Estimated by a model fitted to DFT

Cmcm Fe3Al2Si4(001) on I41/amd Mg2NF(101) was studied in surrogate r²SCAN+rVV10 (remark: this method failed a lab check: work of separation), where its work per unit area to separate the interface into two free surfaces equals 1.47 J m-2. Fd-3m ScNi2(111) deposited on P63/mmc Mg(0001) was studied in surrogate r²SCAN+rVV10, where its work per unit area to separate the interface into two free surfaces equals 2.71 J m-2. Within surrogate r²SCAN+rVV10, Fm-3m NbC(100) deposited on P63/mmc AuSn(0001) is found to have a work per unit area to separate the interface into two free surfaces of 1.64 J m-2. P63/mmc V2AlC(0001) on Pmn21 Ag3PS4(010) was studied in surrogate r²SCAN+rVV10 (remark: this method failed a lab check: work of separation), where its work per unit area to separate the interface into two free surfaces equals 2.93 J m-2. P63/mcm Nb5N6(0001) deposited on Fm-3m LuS(100) was studied in surrogate r²SCAN+rVV10, where its work per unit area to separate the interface into two free surfaces equals 1.37 J m-2. Within surrogate r²SCAN+rVV10, Fd-3m ZnAl2S4(111) deposited on Fm-3m SrF2(111) is found to have a work per unit area to separate the interface into two free surfaces of 0.86 J m-2. Within surrogate r²SCAN+rVV10, Fm-3m Ag(100) on Fm-3m CdF2(111) (remark: this method failed a lab check: work of separation) is found to have a work per unit area to separate the interface into two free surfaces of 0.71 J m-2. Within surrogate r²SCAN+rVV10, Fd-3m PrPt2(100) deposited on P6222 TaGe2(10-11) is found to have a work per unit area to separate the interface into two free surfaces of 3.07 J m-2. Within surrogate r²SCAN+rVV10, P63/mmc Co(0001) deposited on Fm-3m YP(100) is found to have a work per unit area to separate the interface into two free surfaces of 2.16 J m-2. C2/m Gd3BiO3(100) deposited on Fddd SrN6(011) was studied in surrogate r²SCAN+rVV10, where its work per unit area to separate the interface into two free surfaces equals 0.89 J m-2. Within surrogate r²SCAN+rVV10, I41/amd ScPO4(100) deposited on I4/mmm Sm2O2Te(101) is found to have a work per unit area to separate the interface into two free surfaces of 0.94 J m-2. Within surrogate r²SCAN+rVV10, I4/mmm Pt2Si(100) on P213 ZrOS(110) (remark: this method failed a lab check: work of separation) is found to have a work per unit area to separate the interface into two free surfaces of 1.6 J m-2. a Pb(001)/RuB2(210) stack was studied in surrogate r²SCAN+rVV10 (remark: this method has passed no lab check, and failed one on pairs that react), where its reversible work per unit area to separate the interface into two free surfaces equals 1.51 J m-2. Pm-3m ScRh3(100) deposited on Pm-3n Mo3Ge(100) was studied in surrogate r²SCAN+rVV10, where its work per unit area to separate the interface into two free surfaces equals 5.31 J m-2. Within surrogate r²SCAN+rVV10, P-6m2 NbN(10-11) deposited on Fm-3m NiSi2(111) is found to have a work per unit area to separate the interface into two free surfaces of 3.05 J m-2. Within surrogate r²SCAN+rVV10, Fd-3m HfMo2(111) deposited on Imm2 SrSi6N8(010) (remark: this method failed a lab check: work of separation) is found to have a work per unit area to separate the interface into two free surfaces of 3.43 J m-2.